Values estimated by a neural network for possibly hypothetical materials

stack with a mixed oxide of niobium (50%) and vanadium (50%) between amorphous SiO2 and amorphous HfO2 at a coverage of 10.9×10¹⁴ cations/cm² by ML-r2SCAN (remark: a learned potential made the glass; this method failed a lab check; the HfO2 is largely crystalline) -> threshold voltage shift ΔVth -0.267 V
Zr–Ti–Hf–Al–O glass (14.3 at.% Zr, 10.2 at.% Ti, 5.4 at.% Hf, 4.1 at.% Al and 66 at.% O) by ML-r2SCAN with HSE06's shift (remark: a learned potential made the glass; this method failed a lab check) -> predicted Tauc gap energy ET 4.36 eV
HgAl4P4Se [R3m], (10-11) surface, from the bulk band edges by ML-r2SCAN+rVV10 -> E_vac − E_VBM 5.56 eV
orthorhombic HfNBr [Pmmn], T = 300 K by ML-r2SCAN+rVV10 -> monoisotopic lattice thermal conductivity 9.3 W/m-K
Fm-3m Pd(111) on F-43m AlP(110) by ML-r2SCAN+rVV10 with HSE06 band edges (remark: this method failed a lab check) -> n-type barrier height 0.82 eV
monoclinic CaNiZn [C2/m] by ML-PBEsol -> resistivity ρ at 300 K 15.8 micro-ohm cm
orthorhombic Zr2LiN [Cmcm], V_N^{0} defect, N-rich by ML-r2SCAN -> defect formation enthalpy ΔHf 4.42 eV
hexagonal Cu2Zr2O5 [P-6], V_O defect by ML-HSE06 (remark: further charges may be stable) -> (+1/0) thermodynamic transition level above the valence band edge 1.27 eV